Read every value below as a machine-learned estimate of what the stated method would give, not as a calculation or measurement. Some random noise has been added.

Going by ML-HSE06, the binding energy (cost of moving the two defects far apart, all species neutral) for the nearest-neighbour configuration of a single Sc interstitial and an interstitial O atom in HfSiO4 should be 5.2 eV.
If ML-HSE06 is used for fluorite CeO2 containing a single Na interstitial and In substituting for Ce as nearest neighbours (remark: all defects neutral), the resulting defect-pair binding energy is 1.0 eV.
The entry for vanadium at an interstitial site next to interstitial Nb in zinc-blende ZnTe (remark: all defects neutral) records the ML-HSE06 binding energy as 1.8 eV.
The binding energy (neutral pair relative to its separate neutral parts, positive if bound) for Pt at a site normally held by Ce in the first coordination shell of Bi on the Ce sublattice in fluorite CeO2, according to ML-HSE06, is 0.3 eV.
When Pt(001)/LiNbO3(11-20) (lithium niobate structure) with 0.91 ML of Si between film and substrate (remark: this method failed a lab check: a work of adhesion's change between two substrates) is treated with ML-r2SCAN+rVV10, the relaxed work of separation (cost per unit area of detaching the film, with the impurity on the more favourable face) is about 1.62 J/m2.
